Estimates, from a fitted model

# ML-estimated enthalpy of formation [eV atom⁻¹]; ML-estimated volume per atom [Å³]; ML-estimated isotropic shear modulus [gigapascals]
CdP, -0.17 21.5 30.4
SbIrNi2, -0.22 13.60 63
RhB3, -0.20 8.44 136
H2Cu, 0.13 7.43 28.5
Cu3S2, -0.27 15.57 27.1
Mn6O11, -1.84 9.78 93
SmNi26As9P2, -0.39 12.41 54
Ge4Sb2Te7, -0.19 28.7 21.2